Machine-learning estimates, not calculations

| crystal | method | remark | work of separation [J/m²] |
|---|---|---|---|
| Immm CsS(010) on a P-3m1 La2O3(0001) substrate | estimated r2SCAN+rVV10 | - | 0.45 |
| C2/m Ni3Sn4(001) on a Fm-3m ZrC(100) substrate | estimated r2SCAN+rVV10 | - | 1.92 |
| Pnma BeAl2O4(100) on Fd-3m C(110) | estimated r2SCAN+rVV10 | - | 1.48 |
| P6/mmm VB2(10-11) on a Fm-3m PrH2(111) substrate | estimated r2SCAN+rVV10 | - | 2.08 |
| rutile-type MgF2(100) with a Pd(111) overlayer | estimated r2SCAN+rVV10 | this method failed a lab check: a work of adhesion's change between two substrates | 0.48 |
| P63/mmc Be(10-11) on Pm-3m Ti3AlN(100) | estimated r2SCAN+rVV10 | - | 2.9 |
| Ti-terminated 211 MAX-type Ti2GaC(0001) with an Ir(001) overlayer | estimated r2SCAN+rVV10 | this method has passed no lab check, and failed one on pairs that react | 6.91 |
| P6_3/mmc Ti(0001) on a Pnma SrZnO2(001) substrate | estimated r2SCAN+rVV10 | this method failed a lab check: work of separation | 3.99 |
| P21/c Co2Al9(101) on F-43m CdSe(110) | estimated r2SCAN+rVV10 | this method failed a lab check: work of separation | 1.12 |
| Pm-3m BaMoO3(100) on a Fm-3m PbTe(100) substrate | estimated r2SCAN+rVV10 | this method failed a lab check: work of separation | 0.85 |
| Pm-3m PrHg(110) on P2/c InNbO4(110) | estimated r2SCAN+rVV10 | this method failed a lab check: work of separation | 2.36 |
| Pnnm NiSb2(010) on a Pm-3m Sc3InN(100) substrate | estimated r2SCAN+rVV10 | - | 1.95 |